These calculated values have been blurred a little, so none is exact

## monoclinic HfO2, W on the Hf site paired with Y in place of one Hf atom
approximate HSE06 results
fixed-charge binding energy for W_Hf(0) + Y_Hf(-1) → W_Hf–Y_Hf(-1): 0.3 eV